{"compound": "Cs2Ba3Ge2O8", "space_group": "P-1", "method": "ML-r2SCAN+rVV10 shifted to the HSE06 gap", "onset of direct absorption at 1 per μm [eV]": 5.6}
{"compound": "Cu2Al2TeS3", "space_group": "C2", "method": "ML-r2SCAN shifted to the HSE06 gap", "onset of direct absorption at 1 per μm [eV]": 2.6}
{"compound": "K10Os5Br12Cl8F10", "space_group": "P21", "method": "ML-r2SCAN+rVV10 shifted to the HSE06 gap", "onset of direct absorption at 1 per μm [eV]": 1.8}
{"compound": "C16H14F6N4O6S2Te2", "space_group": "P-1", "method": "ML-r2SCAN+rVV10 shifted to the HSE06 gap", "onset of direct absorption at 1 per μm [eV]": 2.2}
{"compound": "Ba(BF4)Br", "space_group": "Pmn2_1", "method": "ML-r2SCAN shifted to the HSE06 gap", "onset of direct absorption at 1 per μm [eV]": 6.6}
{"compound": "CsBi", "space_group": "P212121", "method": "ML-r2SCAN+rVV10 shifted to the HSE06 gap", "onset of direct absorption at 1 per μm [eV]": 0.9}
{"compound": "Pb2HgO2I2", "space_group": "C2/m", "method": "ML-r2SCAN+rVV10 shifted to the HSE06 gap", "onset of direct absorption at 1 per μm [eV]": 3.1}
{"compound": "MgZnGeO4", "space_group": "Cm", "method": "ML-r2SCAN shifted to the HSE06 gap", "onset of direct absorption at 1 per μm [eV]": 4.3}
{"compound": "Sr6HfSe3S3O2", "space_group": "C2/m", "method": "ML-r2SCAN+rVV10 shifted to the HSE06 gap", "onset of direct absorption at 1 per μm [eV]": 3.4}
{"compound": "KHCdS2", "space_group": "P2/c", "method": "ML-r2SCAN+rVV10 shifted to the HSE06 gap", "onset of direct absorption at 1 per μm [eV]": 3.5}
{"compound": "Cu2CdSiSnSe3", "space_group": "Cm", "method": "ML-r2SCAN+rVV10 shifted to the HSE06 gap", "onset of direct absorption at 1 per μm [eV]": 1.1}
{"compound": "Hf3TiO8", "space_group": "P-43m", "method": "ML-r2SCAN shifted to the HSE06 gap", "onset of direct absorption at 1 per μm [eV]": 5.1}
{"compound": "FrPbI3", "space_group": "P4/mbm", "method": "ML-r2SCAN+rVV10 shifted to the HSE06 gap", "onset of direct absorption at 1 per μm [eV]": 2.1}
{"compound": "Li2TiZnO4", "space_group": "P2/m", "method": "ML-r2SCAN shifted to the HSE06 gap", "onset of direct absorption at 1 per μm [eV]": 4.2}
{"compound": "Ag2BiScSe4", "space_group": "P2/m", "method": "ML-r2SCAN shifted to the HSE06 gap", "onset of direct absorption at 1 per μm [eV]": 2.0}
{"compound": "NaVHF6", "space_group": "P1", "method": "ML-r2SCAN+U+rVV10 shifted to the HSE06 gap", "onset of direct absorption at 1 per μm [eV]": 4.1}
{"compound": "C4H12BKO12Nd", "space_group": "P1", "method": "ML-r2SCAN+rVV10 shifted to the HSE06 gap", "onset of direct absorption at 1 per μm [eV]": 6.3}
{"compound": "NiZrCl6", "space_group": "P-31m", "method": "ML-r2SCAN+U+rVV10 shifted to the HSE06 gap", "onset of direct absorption at 1 per μm [eV]": 4.3}
{"compound": "BaCa(O2)2", "space_group": "C2", "method": "ML-r2SCAN shifted to the HSE06 gap", "onset of direct absorption at 1 per μm [eV]": 5.0}
{"compound": "FSrAsSe3", "space_group": "P2_1/m", "method": "ML-r2SCAN+rVV10 shifted to the HSE06 gap", "onset of direct absorption at 1 per μm [eV]": 1.6}
{"compound": "TlCuSe", "space_group": "P4/nmm", "method": "ML-r2SCAN+rVV10 shifted to the HSE06 gap", "onset of direct absorption at 1 per μm [eV]": 1.1}
{"compound": "Cs5OsTa4OF29", "space_group": "P1", "method": "ML-r2SCAN shifted to the HSE06 gap", "onset of direct absorption at 1 per μm [eV]": 5.3}
{"compound": "Rb3KTe2O8", "space_group": "P-3m1", "method": "ML-r2SCAN shifted to the HSE06 gap", "onset of direct absorption at 1 per μm [eV]": 5.1}
{"compound": "BaGa2P2O7", "space_group": "R32", "method": "ML-r2SCAN shifted to the HSE06 gap", "onset of direct absorption at 1 per μm [eV]": 5.8}
{"compound": "Hg2Nb2O7", "space_group": "C2/c", "method": "ML-r2SCAN shifted to the HSE06 gap", "onset of direct absorption at 1 per μm [eV]": 3.9}
{"compound": "Ba4Co4As2Se4I4O17", "space_group": "C2/m", "method": "ML-r2SCAN+U shifted to the HSE06 gap", "onset of direct absorption at 1 per μm [eV]": 3.6}
{"compound": "C13I14S2O2", "space_group": "P-1", "method": "ML-r2SCAN+rVV10 shifted to the HSE06 gap", "onset of direct absorption at 1 per μm [eV]": 2.8}
{"compound": "NaGaICl3", "space_group": "P1", "method": "ML-r2SCAN+rVV10 shifted to the HSE06 gap", "onset of direct absorption at 1 per μm [eV]": 4.9}
{"compound": "C2H7N4SCl", "space_group": "P-1", "method": "ML-r2SCAN+rVV10 shifted to the HSE06 gap", "onset of direct absorption at 1 per μm [eV]": 4.4}
{"compound": "Sr16H14Te4Al2", "space_group": "P1", "method": "ML-r2SCAN+rVV10 shifted to the HSE06 gap", "onset of direct absorption at 1 per μm [eV]": 2.0}
{"compound": "KBCl3", "space_group": "Pnnm", "method": "ML-r2SCAN+rVV10 shifted to the HSE06 gap", "onset of direct absorption at 1 per μm [eV]": 6.4}
{"compound": "K3Rb8NaYb4Cl24", "space_group": "Fm-3m", "method": "ML-r2SCAN+rVV10 shifted to the HSE06 gap", "onset of direct absorption at 1 per μm [eV]": 3.7}